Machine-learning estimates, not calculations

At the ML-estimated HSE06 level, As on Mo's site next to Si on Mo's site in 2H-MoS2 [P63/mmc] shows a pairing energy (As_{Mo}′ + Si_{Mo}^{×} → (As_{Mo}–Si_{Mo})′, energy released on pairing) of 0.43 eV. At the ML-predicted HSE06 level, the complex formed by a Zr-on-Hf substitution and an interstitial vanadium atom in monoclinic hafnium dioxide [P21/c] (remark: shallow levels aren't counted) shows a (0/+) donor level below the conduction band of 1.72 eV. At the ML-HSE06 level, the complex formed by a missing O atom and an interstitial N atom in wurtzite beryllium monoxide shows a pairing energy (v_{O}^{×} + N_{i}′ → (v_{O}–N_{i})′, energy released on pairing) of 2.14 eV. According to ML-HSE06, the complex formed by a missing W atom and an interstitial F atom in tungstenite (tungsten(IV) sulfide) [P63/mmc] has a pairing energy (v_{W}′′ + F_{i}′ → (v_{W}–F_{i})′′′, energy released on pairing) of -0.09 eV. At the ML-predicted HSE06 level, the complex formed by a Fe-on-Si substitution and an interstitial H atom in beta-trisilicon tetranitride [P63/m] shows a pairing energy (Fe_{Si}^{×} + H_{i}^{•} → (Fe_{Si}–H_{i})^{•}, energy released on pairing) of 0.26 eV. According to ML-estimated r2SCAN, interstitial I (I_{i}) diffusion in corundum aluminium oxide (1+ charge state) has a migration barrier of 1.56 eV. At the surrogate HSE06 level, interstitial Ga next to interstitial N in beta-Ga2O3 [C2/m] (remark: shallow levels aren't counted) shows a (2+/4+) transition level above the valence band of 1.05 eV. According to estimated HSE06, the complex formed by a Ga-on-C substitution and an interstitial F atom in 4H-carborundum (remark: shallow levels aren't counted) has a (2−/−) double acceptor level above the valence band of 2.01 eV. At the ML-estimated HSE06 level, the complex formed by a substitutional Sn impurity and an interstitial Cu atom in cubic diamond (carbon) shows a pairing energy (neutral pair from neutral constituents, energy released on pairing) of 0.05 eV. At the estimated HSE06 level, La on Zr's site next to interstitial Li in HfZrO4 [Pc] (an ordered alloy) shows a pairing energy (La_{Zr}^{×} + Li_{i}^{•} → (La_{Zr}–Li_{i})^{•}, energy released on pairing) of 0.13 eV. At the ML-estimated r2SCAN level, Hf migration by the interstitial mechanism in ZnTe [F-43m] (zinc-blende, charge +1) shows a migration barrier of 1.6 eV. According to ML-estimated r2SCAN, migration of the B_{Ga}–v_{Ga} pair in gallium monophosphide (GaP) (3- charge state) has a migration barrier of 2.37 eV. According to ML-predicted HSE06, the complex formed by a C-on-Ga substitution and an interstitial K atom in gallium mononitride (GaN) (remark: shallow levels aren't counted) has a (0/2+) transition level above the valence band of 2.81 eV. According to ML-estimated HSE06, the complex formed by a La-on-Ga substitution and a Ta-on-In substitution in CuAu-I ordered GaInAs2 [P-4m2] (chemically ordered alloy) (remark: shallow levels aren't counted) has a (0/+) donor level below the conduction band of 0.03 eV. At the surrogate HSE06 level, the complex formed by a Cl-on-As substitution and a F-on-As substitution in gallium monoarsenide (GaAs) shows a pairing energy (Fermi energy at mid-gap, energy released on pairing) of 0.64 eV. At the estimated HSE06 level, the complex formed by a C-on-N substitution and an interstitial Fe atom in aluminium nitride (AlN) (remark: shallow levels aren't counted) shows a (2+/3+) triple donor level above the valence band of 0.15 eV. According to ML-HSE06, the complex formed by Al on the As site and a missing Al atom in aluminium arsenide (AlAs) has a pairing energy (Fermi energy at mid-gap, energy released on pairing) of 2.14 eV. According to ML-estimated HSE06, the complex formed by a B-on-Ga substitution and a Ta-on-Zn substitution in indium gallium zinc oxide (InGaZnO4) [P2/m] (chemically ordered alloy) has a pairing energy (Fermi energy at the conduction band edge, energy released on pairing) of 0.32 eV. According to ML-HSE06, C on O's site next to Ga on Mg's site in MgO [Fm-3m] has a pairing energy (Fermi energy at mid-gap, energy released on pairing) of 1.36 eV. At the ML-estimated HSE06 level, the complex formed by a K-on-Sn substitution and a Sr-on-Sn substitution in alpha-tin(II) oxide shows a pairing energy (K_{Sn}′ + Sr_{Sn}^{×} + h⁺ → (K_{Sn}–Sr_{Sn})^{×}, energy released on pairing) of 0.23 eV. At the estimated HSE06 level, C on Hf's site next to interstitial H in HfSiO4 [I41/amd] shows a pairing energy (C_{Hf}′′′′ + H_{i}′ → (C_{Hf}–H_{i})′′′′′, energy released on pairing) of 1.04 eV. At the estimated HSE06 level, P on O's site next to a vacancy of O in cubic Y2O3 [Ia-3] shows a pairing energy (P_{O}^{•••} + v_{O}^{••} → (P_{O}–v_{O})^{•••••}, energy released on pairing) of -0.71 eV. According to ML-r2SCAN, W migration by the vacancy mechanism in NiSi2 [Fm-3m] (fluorite-type, on Si's site, paired with a vacancy of Si) has a migration barrier of 2.05 eV. At the ML-HSE06 level, N on O's site next to interstitial O in monoclinic ZrO2 [P21/c] shows a pairing energy (N_{O}^{••••} + O_{i}^{•} → (N_{O}–O_{i})^{•••••}, energy released on pairing) of 1.87 eV. According to ML-estimated HSE06, migration of the Cu_{Ti}–v_{Ti} pair in anatase titanium(IV) oxide (6- charge state) has a migration barrier of 2.01 eV. According to surrogate r2SCAN, Zr migration by the vacancy mechanism in CdTe [F-43m] (zinc-blende, on Cd's site, paired with a vacancy of Cd, charge -2) has a migration barrier of 1.39 eV. At the ML-HSE06 level, the complex formed by a Cl-on-P substitution and a S-on-P substitution in indium monophosphide (InP) shows a pairing energy (Cl_{P}^{••} + S_{P}^{•} → (Cl_{P}–S_{P})^{•••}, energy released on pairing) of -0.51 eV. According to surrogate HSE06, the complex formed by a Na-on-Si substitution and an interstitial Li atom in quartz (silicon(IV) oxide) [P3221] has a pairing energy (Fermi energy at the conduction band edge, energy released on pairing) of 1.3 eV. According to surrogate r2SCAN, migration of the Cl_{Ge}–v_{Ge} pair in germanium (Ge) (1- charge state) has a migration barrier of 1.55 eV. According to surrogate HSE06, the complex formed by a K-on-Ga substitution and an interstitial Fe atom in gallium(III) antimonide (GaSb) (remark: shallow levels aren't counted) has a (2−/−) double acceptor level above the valence band of 0.68 eV. According to ML-HSE06, the complex formed by a missing B atom and an interstitial Cu atom in h-boron nitride has a pairing energy (v_{B}′ + Cu_{i}^{•} → (v_{B}–Cu_{i})^{×}, energy released on pairing) of 4.13 eV. According to estimated HSE06, interstitial H next to interstitial Ni in 2H-WSe2 [P63/mmc] has a pairing energy (H_{i}^{•} + Ni_{i}^{×} → (H_{i}–Ni_{i})^{•}, energy released on pairing) of 0.15 eV.